{"formula": "bilayer of MnCl₂", "xc": "ML-r2SCAN+rVV10", "remark": "this method failed a lab check", "separation work [J/m2]": 0.188}